A machine-learned model estimated all of the following values to approximate the stated functional; they are not calculations or measurements. Some random noise has been added.

With ML-estimated r2SCAN, the relaxed adhesion energy (work per area to split the interface, minimized over which surface keeps the impurity) for the Al(111)/SrF2(110) (fluorite structure) interface after the addition of 11.4 F atoms per square nanometre (remark: not checked against measurements) is 0.96 J/m2.
In ML-estimated HSE06, the defect-pair binding energy associated with the Zn vacancy adjacent to the B interstitial in ZnO (remark: all defects neutral) is 6.8 eV.
According to ML-estimated r2SCAN+rVV10, the relaxed interfacial work of separation for ZrN(001) (rock salt structure) covered first with 11.5 atoms of Cl per square nanometre and then with Ag(111) (remark: this method has passed no lab check, and failed one on pairs that react) equals 1.1 J/m2.
For one Zn atom in place of a host Si atom at the Si(111) face beneath a layer of Mo (remark: an idealized interface), we find the ML-estimated r2SCAN segregation energy (negative when the best interface site is more stable than a site inside the semiconductor) to be -1.6 eV.
With ML-estimated HSE06, the association energy (energy released on pairing, with all species neutral) for the W vacancy in the first coordination shell of a single Li atom replacing W in monolayer WSe2 is about 0.7 eV.
ML-estimated HSE06 | a defect pair in Si with interstitial Co next to the Cl_i defect | defect binding energy (pair and separate parts all uncharged, positive means bound) | about 0.37 eV
The ML-estimated HSE06 prediction for the pair binding energy of the nearest-neighbour configuration of interstitial vanadium and the Re-on-Si substitution in SiGe (remark: all defects neutral) is about 2.09 eV.
If ML-estimated r2SCAN is used for a substitutional S atom at the HfGe/Si(110) interface (remark: an idealized interface), the resulting segregation energy (minimum dopant energy over interface sites minus its energy within the semiconductor) is -3.0 eV.
Checked the ML-estimated HSE06 attachment energy (one extra neutral interstitial joining a neutral cluster, positive if bound) for a vacancy whose nearest neighbours include one Zn in silicon after capturing H at an interstitial site and got 2.6 eV.
The ML-estimated HSE06 result for the binding energy (energy released when two neutral defects form a neutral pair) of one Sb atom in place of a host As atom directly beside S on the As sublattice in GaAs is 0.1 eV.
The entry for the N_O substitutional defect next to an interstitial Cu atom in rutile GeO2 records the ML-estimated HSE06 binding energy (drop in energy from two distant neutral defects to one neutral pair) as 2.9 eV.
Note that the ML-estimated r2SCAN interfacial segregation energy (energy at the preferred interface site, taking the semiconductor interior as zero) for an interface between Er3Si5 (AlB2 type with ordered vacancies) and Si(110) containing Sb on a host lattice site (remark: an idealized interface) is -1.35 eV.
As for an extra Ni atom between lattice sites immediately neighbouring the Au interstitial in Si, the neutral-pair binding energy with ML-estimated HSE06 comes out at 0.5 eV.
ML-estimated r2SCAN work of separation after relaxation for the Ag(111)-on-W5Si3-type Mo5Si3(101) interface carrying O at an areal density of 9.6 nm^-2 (remark: not checked against measurements): 0.7 J/m².
